compound; space group; system; functional; remark; result
Ag₂CuPt₃ (011̄5); R3̄m, #166; -; ML-r2SCAN meta-GGA; -; work function 5.03 eV
Hg2MnTe3; Imm2; -; ML-r²SCAN+rVV10; -; hole mass 0.60 m_e
C₆H₁₈N₄O₄; P4₂/n, #86; -; ML-r²SCAN and r²SCAN+rVV10; -; electronic permittivity 2.43
monolayer MoSi2N4 on Pd(111); -; -; ML-r²SCAN+rVV10 with HSE06 band edges; this method failed a lab check; electron barrier 0.70 eV
FrSeO₂F (101̄); P2₁/m, #11; -; ML-r2SCAN meta-GGA; -; ionization potential 6.10 eV
Ra₄Na₂O₅; P2, #3; -; ML-r²SCAN+rVV10; -; shear modulus 25.6 GPa
Ga₃Ge; C2/m, #12; Ga–Ge exchange defect, charge: 0; ML-r2SCAN meta-GGA; -; energy to exchange two nearby atoms 0.03 eV
Sc2Si9C9O4; P-4m2; (102) surface; ML-r²SCAN+rVV10; -; ionization potential 4.84 eV